Estimates from a network trained on simulations for materials that may not exist (not calculations):

formula; functional; result
Cs₂Se₃(010) [Cmc2₁]/ZnGa₂S₄(100) [I-4] junction; ML-r²SCAN+rVV10 with HSE06 band edges; valence-band offset (Cs₂Se₃ minus ZnGa₂S₄) 2.6 eV
La₂O₂S(0001) [P-3m1]/ZnGa₂S₄(100) [I-4] junction; ML-r²SCAN+rVV10 with HSE06 band edges; valence-band offset (La₂O₂S minus ZnGa₂S₄) 2.1 eV
Pnnm FeP2(010) on C2/c Ta2O5(100); ML-r²SCAN+rVV10 with HSE06 band edges; valence-band offset (FeP₂ minus Ta₂O₅) 2.6 eV
CuInS₂(101) [I-42d]/SiO₂(10-11) [P3₂21] junction, coincidence cell 2; ML-r²SCAN+rVV10 with HSE06 band edges; valence-band offset (CuInS₂ minus SiO₂) 3.7 eV